Surrogate-model predictions

Within ML-HSE06, a pair made of nitrogen in an interstitial position and a beryllium-on-silicon substitution (N_i–Be_Si) in 4H-SiC is found to have an association energy (positive if bound) for Be_Si[−1] + N_i[0] -> (Be_Si-N_i)[−1] of 2.4 eV.